Approximate values from a learned model (not simulated directly)

formula  symmetry  theory  ΔHf [eV/atom]
GdIn₃O₆  Pca2₁  ML-r2SCAN+rVV10  -2.4
Sc₂Sn₂Te₅  P2₁/m  ML-r2SCAN+rVV10  -0.9
Ni₉O₈  P1  ML-r2SCAN  -1.0
Ce₃TiSb₅  P6₃/mcm  ML-r2SCAN+rVV10  -1.1
Mn₃Ho₇As₉  P1  ML-r2SCAN  -1.4
Sr₅Ag₂Ge₅  C2/m  ML-r2SCAN  -0.5
Cd2Ni(NbO4)(Nb2O7)  P21/c  ML-r2SCAN+U  -2.3
Pt2Ga2Te5  P-3m1  ML-r2SCAN+rVV10  -0.4
Y₃₆Mo₅SeO₇₂  P1̄  ML-r2SCAN  -3.5
Sn2Te9Ru3Au7  Ima2  ML-r2SCAN+rVV10  -0.1
CdMnAlSiP4  Pc  ML-HSEsol  -0.3
TeSb₃  Pm3̄m  ML-r2SCAN  0.1
Cs₂CaSn₂Br₄F₁₀  C2/m  ML-r2SCAN+rVV10  -2.5
Al₁₂O₁₇S  Cm  ML-r2SCAN  -3.2
AgZn₂GaS₄  Pmn2₁  ML-r2SCAN+rVV10  -0.8
K12Rb14Zn7Br39Cl  P21/m  ML-r2SCAN+rVV10  -1.7
ordered ZrGe₁.₅Si₀.₅  R3̄m  ML-r2SCAN  -0.5
Bi₂ZnHfS₆  Pmn2₁  ML-r2SCAN+rVV10  -0.9
TlRu₂Pt₂Rh₂W₂  Pmmm  ML-r2SCAN  -0.1
GeSi4Br2  P-3m1  ML-r2SCAN+D4  -0.3
Ti₃AlO  Pm3̄m  ML-PBEsol  -1.3
LaAg₂AlS₄  I222  ML-r2SCAN+rVV10  -1.2
HoPt₂In  P6₃/mmc  ML-r2SCAN  -1.1
Bi₄Ta₃IO₁₆  P1  ML-r2SCAN+rVV10  -2.1
La₂PtAuN  P4/mmm  ML-r2SCAN  -1.1
TiMo₆Mn  R3̄m  ML-r2SCAN  0.0
KHf₂Se₄  P2₁/m  ML-r2SCAN+rVV10  -1.6
CaCu₄O₃  Pmma  ML-r2SCAN  -1.1
Sr₂TiAu₄As₃  P4̄m2  ML-r2SCAN  -0.7
InScMoO6  Pbcn  ML-r2SCANh  -2.5
NaPt₅Be₄  P4/mmm  ML-r2SCAN  -0.7
Sr₂Te₅F₂  Pnma  ML-r2SCAN  -1.8